About these data: all values are estimated by a machine-learned model of the named method and are neither calculated nor measured. Some random noise has been added.

Our ML-r2SCAN estimate of the bulk-to-interface segregation energy for substitutional Ga at the V2B3 (relaxed from COD 1510956)/Si(001) interface (remark: an idealized interface) is -1.2 eV.
As for N substituting for Si located at the SiGe(001)/ErSi boundary (remark: an idealized interface), the best-site segregation energy (interface minus semiconductor interior) with ML-r2SCAN comes out at about -4.6 eV.
Property: segregation energy (negative when the best interface site is more stable than a site inside the semiconductor); system: Na at an interstitial site at the plane of contact between Zr5Ge3 and Si(001) (remark: an idealized interface); ML-r2SCAN value: about -2.3 eV.
In this work, the segregation energy (best interface site versus semiconductor bulk, negative values favour pile-up) for an interstitial Cr atom located at the Si(001)/TiRu boundary (remark: an idealized interface) at the ML-r2SCAN level is -2.1 eV.
Based on ML-r2SCAN, the interface segregation energy (lowest-energy interface site minus semiconductor bulk site) for the C_i defect sitting between the amorphous Nb2O5 film and the Si(001) surface (remark: an idealized interface; a learned potential made the glass) is estimated at -1.9 eV.
System: a single Sb atom replacing Si placed at the ZrIr3-on-Si(111) interface (remark: an idealized interface); functional: ML-r2SCAN; bulk-to-interface transfer energy (dopant energy at the best interface site minus that in the semiconductor): -0.6 eV.
In this work, the solute segregation energy (energy with the dopant at its preferred interface site less that with it in the semiconductor) for a substitutional In atom at an interface site in the Ca/SiGe(110) stack (remark: an idealized interface) at the ML-r2SCAN level is about -0.7 eV.
The value we adopt for the ML-r2SCAN interfacial segregation energy (energy at the preferred interface site, taking the semiconductor interior as zero) of F at an interstitial site in the interfacial region of Ni3Ge/Si(111) (remark: an idealized interface) is -0.8 eV.
Within the ML-r2SCAN approximation, the segregation energy (minimum dopant energy over interface sites minus its energy within the semiconductor) for an interface between ErAs and Si(001) containing Li at an interstitial site (remark: an idealized interface) takes the value -1.32 eV.
The ML-r2SCAN functional places the segregation energy per atom (most stable interface position minus a position inside the semiconductor) for the Ag_i defect at the Ge(110) face beneath a layer of Sr5Ge3 (remark: an idealized interface) at -1.99 eV.
When Al (fcc) on Si(110) with In on a host lattice site at the interface (remark: an idealized interface) is treated with ML-r2SCAN, the dopant segregation energy is -1.0 eV.
Using ML-r2SCAN, we find that the dopant segregation energy for one Ru atom in an interstitial position at the buried interface of Mo3Ge-covered Si(110) (remark: an idealized interface) is about -2.2 eV.
The ML-r2SCAN functional places the interfacial dopant segregation energy for the Ni2In3/Si(001) interface with an interstitial Ta atom (remark: an idealized interface) at -1.9 eV.
For an interstitial C atom at the boundary between Si(110) and a film of Pt3In (relaxed from COD 9009698) (remark: an idealized interface), the ML-r2SCAN segregation energy is -1.87 eV.
Question: For one Ge atom in place of a host Si atom at the interface that Si(110) forms with RhSi (remark: an idealized interface), what is the bulk-to-interface transfer energy (dopant energy at the best interface site minus that in the semiconductor) in ML-r2SCAN? Answer: 0.2 eV.
